Machine-learning estimates, not calculations

crystal	theory	remark	work of separation [J m⁻²]
P63/mmc Zn(0001) on C2/m MgV2O6(001)	ML-r²SCAN+rVV10	this method failed a lab check: work of separation	0.49
Gd₂BiO₂(101) on NbSi₂(101̄1)	ML-r²SCAN+rVV10	-	1.79
HfRu(110) on Si(110)	ML-r²SCAN+rVV10	this method failed a lab check: work of separation	3.9
MoB(001) on BaCu₂Se₂(001)	ML-r²SCAN+rVV10	this method failed a lab check: work of separation	2.18
Cmcm CrB(021) on Pm-3m ThRh3(111)	ML-r²SCAN+rVV10	-	5.29
BaAg₅(0001) on trigonal GeO₂(101̄0)	ML-r²SCAN+rVV10	this method failed a lab check: work of separation	2.64
ZrO₂(100) (polar orthorhombic hafnia structure) covered by Hf(0001)	ML-r²SCAN+rVV10	this method failed a lab check: a work of adhesion's change between two substrates	2.71
V₃B₄(112) on Pd₂Si(101̄0)	ML-r²SCAN+rVV10	-	3.32
Fddd TiGe2(111) on I4/mmm TiAl3(101)	ML-r²SCAN+rVV10	-	2.8
P63/mmc Ru2B3(10-11) on F-43m InAs(100)	ML-r²SCAN+rVV10	this method failed a lab check: work of separation	2.35
InOF(101) on YF₃(010)	ML-r²SCAN+rVV10	-	1.34
Ti(101̄0) on LiPd(101̄1)	ML-r²SCAN+rVV10	-	3.19
V₃Ge(100) on Ni(100)	ML-r²SCAN+rVV10	-	5.06
TaO₂(100) on Nb₃Sn(111)	ML-r²SCAN+rVV10	-	2.04
MgO(001) (rock salt structure) covered by Sr(001)	ML-r²SCAN+rVV10	this method failed a lab check: a work of adhesion's change between two substrates	0.24
HfW₂(111) on Pt(111)	ML-r²SCAN+rVV10	-	6.26
Cr₅B₃(101) on ZrRh₃(110)	ML-r²SCAN+rVV10	-	5.38
RbLuO₂(101̄4) on BaO₂H₂(001)	ML-r²SCAN+rVV10	-	0.94
HfB₂(0001) on ZnTe(111)B	ML-r²SCAN+rVV10	this method failed a lab check: work of separation	2.42
KCl(100) on Bi₂Te₃(0001)	ML-r²SCAN+rVV10	-	0.19
Pb(111) on TiB₂(0001)	ML-r²SCAN+rVV10	-	2.93
Sc₃InN(110) on PtO₂(110)	ML-r²SCAN+rVV10	this method failed a lab check: work of separation	4.79
Ru(0001) on YTaO4(010) (M′-fergusonite structure)	ML-r²SCAN+rVV10	this method failed a lab check: a work of adhesion's change between two substrates	1
Cd(0001) on HfN(110) (rock salt structure)	ML-r²SCAN+rVV10	this method has passed no lab check, and failed one on pairs that react	2.12